{"formula": "monoclinic La2 S6 Sb1 Tl3", "sg": "C2/m, monoclinic", "xc": "ML-r2SCAN+rVV10", "electron band mass [m_0]": 0.34}
{"formula": "crystalline HfTiC2 on amorphous HfSiO4 with 7 O/nm² between them", "xc": "ML-r2SCAN", "remark": "a learned potential made the glass; this method failed a lab check", "Φm,eff [eV]": 4.04}
{"formula": "tetragonal Ni1 Pt7 S8", "sg": "P-4, tetragonal", "case": "temperature: 300", "xc": "ML-r2SCAN", "lattice contribution to the thermal conductivity at 300 K (directional average, single isotope per element, r2SCAN + BTE) [W/m·K]": 32.0}
{"formula": "tetragonal Nb1 O3 Sr1", "sg": "I4/mmm, tetragonal", "xc": "ML-r2SCAN+U", "αV/3 at 300 K [10⁻⁶/K]": 7.5}
{"formula": "CoGa on SiGe(001)", "xc": "ML-r2SCAN with HSE06 band edges", "remark": "this method failed a lab check", "Ec − EF at the interface [eV]": 0.68}
{"formula": "Te47Ge30Se12Sb11 glass", "xc": "ML-HSE06", "remark": "a learned potential made the glass", "estimated band gap (tail states excluded) [eV]": 1.33}
{"formula": "orthorhombic Cl1 O5 Rb3", "sg": "Cmcm, orthorhombic", "case": "O vacancy (VO)", "xc": "ML-HSE06", "remark": "further charges may be stable", "(0/+) defect level above the top of the valence band [eV]": 1.08}
{"formula": "NbCrN on 6H-SiC(0001)", "xc": "ML-r2SCAN with HSE06 band edges", "remark": "this method failed a lab check", "Ec − EF at the interface [eV]": 1.04}